Task: estimate the ML-r²SCAN result for CrCoC₂ in #160.
Answer: spin polarization P of the electric current -2 %

Q: What does ML-r²SCAN give for Co₄MgAs₂ in #136?
A: The spin polarization P of the electric current is 54 %.

Task: estimate the ML-r²SCAN result for CoFe₂Mg in #123.
Answer: spin polarization P of the electric current 71 %

Q: What does ML-r²SCAN give for Mn₁₂Al₆SiNi₂₄Ge₃C₂ in #6?
A: The spin polarization P of the electric current is 56 %.

Task: estimate the ML-r²SCAN result for NiCo₃P₂ in #26.
Answer: spin polarization P of the electric current 38 %

Task: estimate the ML-r²SCAN result for MoCrAs4 in Cm.
Answer: spin polarization P of the electric current -9 %

Task: estimate the ML-r²SCAN result for Ca4Cu2N in Pm.
Answer: spin polarization P of the electric current -6 %

Task: estimate the ML-r²SCAN result for GaCuSc₄ in #8.
Answer: spin polarization P of the electric current -2 %

Q: What does ML-r²SCAN give for Sn₆V₆Ni in #191?
A: The spin polarization P of the electric current is 0 %.

Q: What does ML-r²SCAN give for CaRu3B2 in P6/mmm?
A: The spin polarization P of the electric current is 8 %.

Q: What does ML-r²SCAN give for AlIr₂CaSi in #129?
A: The spin polarization P of the electric current is 10 %.

Task: estimate the ML-r²SCAN result for Sn₂Ni₆Pu₃Sr₆Ge₁₂ in #156.
Answer: spin polarization P of the electric current -15 %

Task: estimate the ML-r²SCAN result for YCuSc₄ in #84.
Answer: spin polarization P of the electric current 0 %

Task: estimate the ML-r²SCAN result for RuMn₃Ta₄ in #47.
Answer: spin polarization P of the electric current -3 %

Q: What does ML-r²SCAN give for PdInMnZr in #47?
A: The spin polarization P of the electric current is 22 %.

Q: What does ML-r²SCAN give for Cu₄Pd₇Pt in #2?
A: The spin polarization P of the electric current is 21 %.